Estimated by a model fitted to DFT

1. Pm-3n Mo3Ge(111) on Pmn21 Cu2ZnSiS4(010): ML-predicted r²SCAN+rVV10 (remark: this method failed a lab check: work of separation) work of interfacial separation 2.14 J/m²
2. orthorhombic Nb2C (201)/tetragonal CuGaS2 (101) interface: ML-predicted r²SCAN+rVV10 (remark: this method failed a lab check: work of separation) work of interfacial separation 2.28 J/m²
3. Pm-3m NbIr3(110) on Fd-3m LiGa(111): ML-predicted r²SCAN+rVV10 work of interfacial separation 3.78 J/m²
4. cubic FeNi3 (100)/orthorhombic SrNbO3 (010) interface: ML-predicted r²SCAN+rVV10 work of interfacial separation 3.03 J/m²
5. hexagonal ZnO (10-10)/zircon-type NbBO4 (100) interface: ML-predicted r²SCAN+rVV10 work of interfacial separation 0.98 J/m²
6. Cd (0001) bonded to MgAl2O4 (001): ML-predicted r²SCAN+rVV10 (remark: this method failed a lab check: a work of adhesion's change between two substrates) work of separation (WoS) 0.44 J/m²
7. half-Heusler TaRuSb (110)/cubic BaZrO3 (100) interface: ML-predicted r²SCAN+rVV10 work of interfacial separation 1.66 J/m²
8. tetragonal CuAlSe2 (110)/orthorhombic InI (111) interface: ML-predicted r²SCAN+rVV10 work of interfacial separation 0.49 J/m²
9. tetragonal TaMoN (001)/C15 PrMg2 (100) interface: ML-predicted r²SCAN+rVV10 work of interfacial separation 1.99 J/m²
10. Fm-3m Ir(111) on C2/m NbSb2(10-1): ML-predicted r²SCAN+rVV10 work of interfacial separation 2.69 J/m²
11. orthorhombic SrBi2Ta2O9 (100)/tetragonal BaCu2O2 (001) interface: ML-predicted r²SCAN+rVV10 work of interfacial separation 1.41 J/m²
12. cubic ScAl3 (111)/tetragonal SnO2 (101) interface: ML-predicted r²SCAN+rVV10 (remark: this method failed a lab check: work of separation) work of interfacial separation 4.19 J/m²